{"compound": "Cu2ZnSiSe3S", "space_group": "Cm", "system": "calculated at 300 K", "method": "ML-DFT (r2SCAN)", "frequency at 50% cumulative lattice thermal conductivity [1/cm]": 32.3}
{"compound": "Mg3Cd2HgS6", "space_group": "Aea2", "system": "at 300 K", "method": "ML-DFT (r2SCAN)", "frequency at 50% cumulative lattice thermal conductivity [1/cm]": 38.1}
{"compound": "Zn2PI", "space_group": "Pna21", "system": "calculated at 300 K", "method": "ML-r²SCAN+rVV10", "frequency at 50% cumulative lattice thermal conductivity [1/cm]": 41.2}
{"compound": "Gd3AlO6", "space_group": "Cmc21", "system": "at 300 K", "method": "ML-DFT (r2SCAN)", "frequency at 50% cumulative lattice thermal conductivity [1/cm]": 51.0}
{"compound": "CsInMo2O8", "space_group": "P2/c", "system": "at 300 K", "method": "ML-DFT (r2SCAN)", "frequency at 50% cumulative lattice thermal conductivity [1/cm]": 55.1}
{"compound": "KInS2", "space_group": "R-3m", "system": "calculated at 300 K", "method": "ML-DFT (r2SCAN)", "frequency at 50% cumulative lattice thermal conductivity [1/cm]": 62.1}
{"compound": "Ti3Al3Cd2In2Se14", "space_group": "C2/c", "system": "calculated at 300 K", "method": "ML-r²SCAN+rVV10", "frequency at 50% cumulative lattice thermal conductivity [1/cm]": 25.9}
{"compound": "YTh3N5", "space_group": "Cmcm", "system": "calculated at 300 K", "method": "ML-DFT (r2SCAN)", "frequency at 50% cumulative lattice thermal conductivity [1/cm]": 60.8}
{"compound": "Sc6SO12", "space_group": "R-3", "system": "calculated at 300 K", "method": "ML-DFT (r2SCAN)", "frequency at 50% cumulative lattice thermal conductivity [1/cm]": 92}
{"compound": "SrMnSi2O6", "space_group": "P3m1", "system": "calculated at 300 K", "method": "ML-r²SCAN+U", "frequency at 50% cumulative lattice thermal conductivity [1/cm]": 70.3}
{"compound": "Li2PdAs2O7", "space_group": "C2/c", "system": "calculated at 300 K", "method": "ML-DFT (r2SCAN)", "frequency at 50% cumulative lattice thermal conductivity [1/cm]": 46.3}
{"compound": "Bi6SO12", "space_group": "R-3", "system": "at 300 K", "method": "ML-DFT (r2SCAN)", "frequency at 50% cumulative lattice thermal conductivity [1/cm]": 35.4}
{"compound": "SrB2Ge2O8", "space_group": "C2/c", "system": "calculated at 300 K", "method": "ML-DFT (r2SCAN)", "frequency at 50% cumulative lattice thermal conductivity [1/cm]": 58.7}
{"compound": "gadolinium pyrosilicate", "space_group": "Fd-3m", "system": "calculated at 300 K", "method": "ML-DFT (r2SCAN)", "frequency at 50% cumulative lattice thermal conductivity [1/cm]": 72.5}
{"compound": "MnAl2ZnSe4O", "space_group": "Pmm2", "system": "calculated at 300 K", "method": "ML-DFT (r2SCAN)", "frequency at 50% cumulative lattice thermal conductivity [1/cm]": 42.0}
{"compound": "SnAs2Se3S3", "space_group": "R3", "system": "at 300 K", "method": "ML-r²SCAN+rVV10", "frequency at 50% cumulative lattice thermal conductivity [1/cm]": 31.0}
{"compound": "Mn4Nb2O9", "space_group": "P-3c1", "system": "calculated at 300 K", "method": "ML-r²SCAN+U", "frequency at 50% cumulative lattice thermal conductivity [1/cm]": 61.9}
{"compound": "BiSc(BO3)2", "space_group": "R-3", "system": "calculated at 300 K", "method": "ML-DFT (r2SCAN)", "frequency at 50% cumulative lattice thermal conductivity [1/cm]": 63.5}
{"compound": "Mn(SO4)F", "space_group": "P-1", "system": "calculated at 300 K", "method": "ML-r²SCAN+U", "frequency at 50% cumulative lattice thermal conductivity [1/cm]": 67.0}
{"compound": "Zn2SeO3", "space_group": "Pnnm", "system": "calculated at 300 K", "method": "ML-r²SCAN+rVV10", "frequency at 50% cumulative lattice thermal conductivity [1/cm]": 43.5}
{"compound": "Ca3C3Se", "space_group": "P1", "system": "calculated at 300 K", "method": "ML-DFT (r2SCAN)", "frequency at 50% cumulative lattice thermal conductivity [1/cm]": 64.6}
{"compound": "RaGeSeO6", "space_group": "P-31c", "system": "calculated at 300 K", "method": "ML-DFT (r2SCAN)", "frequency at 50% cumulative lattice thermal conductivity [1/cm]": 75.6}
{"compound": "SrZrGeO5", "space_group": "C2/c", "system": "at 300 K", "method": "ML-r²SCAN+U", "frequency at 50% cumulative lattice thermal conductivity [1/cm]": 91}
{"compound": "ordered Cd0.5Zn0.5GeAs2", "space_group": "I-4", "system": "calculated at 300 K", "method": "ML-DFT (r2SCAN)", "frequency at 50% cumulative lattice thermal conductivity [1/cm]": 35.3}
{"compound": "SrLa2Ga2O7", "space_group": "I4/mmm", "system": "calculated at 300 K", "method": "ML-DFT (r2SCAN)", "frequency at 50% cumulative lattice thermal conductivity [1/cm]": 71.7}
{"compound": "Ba3ZnGeN4", "space_group": "Pnna", "system": "at 300 K", "method": "ML-DFT (r2SCAN)", "frequency at 50% cumulative lattice thermal conductivity [1/cm]": 42.5}
{"compound": "ordered RaTeSe3", "space_group": "P21/c", "system": "calculated at 300 K", "method": "ML-r²SCAN+rVV10", "frequency at 50% cumulative lattice thermal conductivity [1/cm]": 22.4}
{"compound": "ordered Ba0.5Ca0.5Zn0.5Hg0.5P2", "space_group": "P-1", "system": "calculated at 300 K", "method": "ML-DFT (r2SCAN)", "frequency at 50% cumulative lattice thermal conductivity [1/cm]": 34.1}
{"compound": "Cs2Si2S5", "space_group": "P-1", "system": "at 300 K", "method": "ML-r²SCAN+rVV10", "frequency at 50% cumulative lattice thermal conductivity [1/cm]": 21.5}
{"compound": "VInSiS5", "space_group": "P1", "system": "at 300 K", "method": "ML-r²SCAN+U", "frequency at 50% cumulative lattice thermal conductivity [1/cm]": 38.6}
{"compound": "La4MnO7", "space_group": "C2/m", "system": "calculated at 300 K", "method": "ML-DFT (r2SCAN)", "frequency at 50% cumulative lattice thermal conductivity [1/cm]": 51.4}
{"compound": "MnBeGe2Pb2O10", "space_group": "P21", "system": "calculated at 300 K", "method": "ML-DFT (r2SCAN)", "frequency at 50% cumulative lattice thermal conductivity [1/cm]": 36.7}